Machine-learned estimates follow: all values approximate what the named method would give, and none is a calculation or measurement. Some random noise has been added.

In this work, the work of adhesion (energy per area to part the interface into relaxed surfaces, leaving the impurity where the energy is lower) for an interface holding Cr at 0.25 monolayer coverage between Li(110) and rock salt-structured ZrN(001) (remark: not checked against measurements) at the ML-estimated r2SCAN level is 2.06 J/m2.
When an overlayer of Ga(010) on CrB-structured TaB(111) with 6.8e14 atoms/cm² of Al at the buried interface (remark: not checked against measurements) is treated with ML-estimated r2SCAN, the interfacial work of separation (both surfaces relaxed, impurity retained by the one that binds it more strongly) is 2.1 J/m2.
Entry for Rh(111) on cubic perovskite-structured KTaO3(110) with F at 3.0 atoms per nm² where the two meet (remark: not checked against measurements): ML-estimated r2SCAN relaxed separation work (lower of the values for leaving the impurity on the film or on the substrate) = 1.43 J/m2.
At the ML-estimated r²SCAN+rVV10 level, the relaxed work of separation (cost per unit area of detaching the film, with the impurity on the more favourable face) for the Co(0001)/Al-ended 211 MAX-structured Ti2AlC(0001) stack with 4.1e14 atoms/cm² of Al between the layers (remark: this method has passed no lab check, and failed one on pairs that react) is 2.9 J/m2.
The ML-estimated r2SCAN value of the relaxed separation work for the CuAu(101)-on-anti-CdI2-structured Ta2C(01-11) interface carrying Cl at a dose of 1.3e15 cm^-2 (remark: not checked against measurements) is about 1.23 J/m2.
Within the ML-estimated r²SCAN+rVV10 approximation, the impurity-modified work of separation for an overlayer of Ir(111) on Sr-ended orthorhombic perovskite-structured SrHfO3(010) with F impurities at 3.0e14 cm⁻² at the buried interface (remark: this method failed a lab check: a work of adhesion's change between two substrates) takes the value 0.88 J/m2.
Note that the ML-estimated r²SCAN+rVV10 work of separation (relaxed, with the impurity staying on whichever surface gives the lower energy) for Zn(0001)/Ga2O3(100) (β-gallia type) with O at a dose of 1.2e15 cm^-2 between film and substrate (remark: this method failed a lab check: a work of adhesion's change between two substrates) is about 0.6 J/m2.
Applied to Cd(0001) in contact with B-ended aluminium diboride-structured NbB2(0001) across an interface containing a sheet density of 8.6e14 B atoms per cm² (remark: not checked against measurements), ML-estimated r2SCAN gives the work of separation (relaxed, with the impurity staying on whichever surface gives the lower energy) as 0.7 J/m2.
Checked the ML-estimated r²SCAN+rVV10 film-substrate work of separation (including relaxation, with the impurity remaining on the surface where it is more stable) for a layer of Au(111) on a substrate of SiC(110) (zinc blende type) with Cl at 0.38 monolayer coverage sandwiched between them (remark: this method failed its lab check) and got about 0.43 J/m2.
According to ML-estimated r²SCAN+rVV10, the relaxed adhesion energy (work per area to split the interface, minimized over which surface keeps the impurity) for Ir(111) in contact with ZrO2(-111) (baddeleyite type) across an interface containing a sheet density of 9.0e14 S atoms per cm² (remark: this method failed a lab check: a work of adhesion's change between two substrates) equals 0.6 J/m2.
